Estimates, from a fitted model

ML-estimated static dielectric constant
CsLaPdO3: 13.4
BeC4O6: 3.10
GdTiIO6: 21.2
HfCuSiO5: 10.3
Ce2SrO4: 21.6
P2O: 6.6
PbTi0.24Hf0.76O3: 127
YSrAsO (space group R-3m, rhombohedral): 18.7
Pr2Nb2Bi2O11: 45.8
Pr6Er2NiO13: 22.2
Ba2NbIn0.95Mg0.05La0.036O6.05 (space group Fm-3m, cubic): 30.5
Y4Mn5SO18: 14.3
Cs3Bi3H8O10: 13.5
Sr5Ta1.72Nb2.28O15: 36.2
NdSc3B4O12: 13.2
Na3V5O14: 10.9
PbLaO(TaO4) (space group P-1, triclinic): 63
CuI2 (space group C2/m, monoclinic): 8.4
YbO2 (space group P21/c, monoclinic): 14.4
Sr2O3: 12.1
Lu3Sc3Re4Ni2O25: 17.7
In2FeO4: 11.6
K2Na3ScO4: 10.9
CoOsMoO6: 16.1